SiO2-MgO-P2O5 glass (molar ratio 77.5:17.8:4.7) / ML-r2SCAN with HSE06's shift (remark: a learned potential made the glass; this method failed a lab check) / predicted Tauc gap energy ET 6.95 eV
Se50Te47Bi3 glass / ML-r2SCAN with HSE06's shift (remark: a learned potential made the glass; this method failed a lab check) / predicted Tauc gap energy ET 0.71 eV
SiO2-Al2O3-GeO2 glass (molar ratio 70.6:17.6:11.8) / ML-r2SCAN with HSE06's shift (remark: a learned potential made the glass; this method failed a lab check) / predicted Tauc gap energy ET 5.72 eV
Zr0.52Sc0.28Si0.2O0.82N0.7 glass / ML-r2SCAN with HSE06's shift (remark: a learned potential made the glass; this method failed a lab check) / predicted Tauc gap energy ET 3.39 eV
Se76Sb16Ge8 glass / ML-r2SCAN with HSE06's shift (remark: a learned potential made the glass; this method failed a lab check) / predicted Tauc gap energy ET 1.41 eV
HfO2-GeO2-SiO2 glass (39 mol% GeO2 and 20 mol% SiO2, balance HfO2) / ML-r2SCAN with HSE06's shift (remark: a learned potential made the glass; this method failed a lab check) / predicted Tauc gap energy ET 5.36 eV
ZrO1.33N0.44 glass / ML-r2SCAN with HSE06's shift (remark: a learned potential made the glass; this method failed a lab check) / predicted Tauc gap energy ET 3.46 eV
Si0.5Al0.5O1.05N0.47 glass / ML-r2SCAN with HSE06's shift (remark: a learned potential made the glass; this method failed a lab check) / predicted Tauc gap energy ET 5.38 eV
HfO2-Al2O3-MgO glass (molar ratio 69:19:11.9) / ML-r2SCAN with HSE06's shift (remark: a learned potential made the glass; this method failed a lab check) / predicted Tauc gap energy ET 5.67 eV
Ge57Sb28Ga15 glass / ML-r2SCAN with HSE06's shift (remark: a learned potential made the glass; this method failed a lab check) / predicted Tauc gap energy ET 0.39 eV
amorphous Zr55Mg31Hf14 oxide / ML-r2SCAN with HSE06's shift (remark: a learned potential made the glass; this method failed a lab check) / predicted Tauc gap energy ET 5.30 eV
S56Ge21Sb12Se11 glass / ML-r2SCAN with HSE06's shift (remark: a learned potential made the glass; this method failed a lab check) / predicted Tauc gap energy ET 2.20 eV
Al0.59La0.41O0.72N0.52 glass / ML-r2SCAN with HSE06's shift (remark: a learned potential made the glass; this method failed a lab check) / predicted Tauc gap energy ET 3.69 eV
ZrO2-Lu2O3-TiO2-Al2O3 glass (molar ratio 61.2:10.6:21.2:7.1) / ML-r2SCAN with HSE06's shift (remark: a learned potential made the glass; this method failed a lab check) / predicted Tauc gap energy ET 4.47 eV
SnO2-TiO2-SiO2 glass (26 mol% TiO2 and 21 mol% SiO2, balance SnO2) / ML-r2SCAN with HSE06's shift (remark: a learned potential made the glass; this method failed a lab check) / predicted Tauc gap energy ET 3.70 eV
amorphous La52Fe32Y16 oxide / ML-r2SCAN with HSE06's shift (remark: a learned potential made the glass; this method failed a lab check) / predicted Tauc gap energy ET 4.40 eV
Sb44Te43Si13 glass / ML-r2SCAN with HSE06's shift (remark: a learned potential made the glass; this method failed a lab check) / predicted Tauc gap energy ET 0.57 eV
Ta2O5-HfO2-Nb2O5 glass (molar ratio 57.5:33.3:9.2) / ML-r2SCAN with HSE06's shift (remark: a learned potential made the glass; this method failed a lab check) / predicted Tauc gap energy ET 4.55 eV
amorphous La83Si12Te5 oxide / ML-r2SCAN with HSE06's shift (remark: a learned potential made the glass; this method failed a lab check) / predicted Tauc gap energy ET 4.57 eV
SiO2-La2O3-Al2O3 glass (molar ratio 73.4:16.5:10.1) / ML-r2SCAN with HSE06's shift (remark: a learned potential made the glass; this method failed a lab check) / predicted Tauc gap energy ET 6.55 eV
SiO2-B2O3-Lu2O3 glass (molar ratio 78:18.9:3) / ML-r2SCAN with HSE06's shift (remark: a learned potential made the glass; this method failed a lab check) / predicted Tauc gap energy ET 7.45 eV
amorphous Al81Hf19 oxynitride with 30% N / ML-r2SCAN with HSE06's shift (remark: a learned potential made the glass; this method failed a lab check) / predicted Tauc gap energy ET 4.42 eV
Hf0.6Al0.4O1.14N0.44 glass / ML-r2SCAN with HSE06's shift (remark: a learned potential made the glass; this method failed a lab check) / predicted Tauc gap energy ET 3.97 eV
K0.55Si0.45O0.55N0.42 glass / ML-r2SCAN with HSE06's shift (remark: a learned potential made the glass; this method failed a lab check) / predicted Tauc gap energy ET 3.75 eV
In2O3-Al2O3-WO3 glass (16.5 mol% WO3 and 11.9 mol% Al2O3, balance In2O3) / ML-r2SCAN with HSE06's shift (remark: a learned potential made the glass; this method failed a lab check) / predicted Tauc gap energy ET 2.92 eV
W0.71La0.19Bi0.1O2.27N0.2 glass / ML-r2SCAN with HSE06's shift (remark: a learned potential made the glass; this method failed a lab check) / predicted Tauc gap energy ET 3.87 eV
P2O5-HfO2-PbO-SiO2 glass (molar ratio 26.6:39.2:17.7:16.5) / ML-r2SCAN with HSE06's shift (remark: a learned potential made the glass; this method failed a lab check) / predicted Tauc gap energy ET 5.51 eV
amorphous Si25.6Hf8.5O61.3N4.6 / ML-r2SCAN with HSE06's shift (remark: a learned potential made the glass; this method failed a lab check) / predicted Tauc gap energy ET 5.58 eV
Se65Li25As5S5 glass / ML-r2SCAN with HSE06's shift (remark: a learned potential made the glass; this method failed a lab check) / predicted Tauc gap energy ET 1.68 eV
SiO2-Na2O glass (molar ratio 81.7:18.3) / ML-r2SCAN with HSE06's shift (remark: a learned potential made the glass; this method failed a lab check) / predicted Tauc gap energy ET 6.01 eV
Nb2O5-HfO2-Al2O3 glass (molar ratio 34.3:50.7:14.9) / ML-r2SCAN with HSE06's shift (remark: a learned potential made the glass; this method failed a lab check) / predicted Tauc gap energy ET 4.33 eV
W0.57Hf0.25Lu0.18O1.04N0.96 glass / ML-r2SCAN with HSE06's shift (remark: a learned potential made the glass; this method failed a lab check) / predicted Tauc gap energy ET 3.05 eV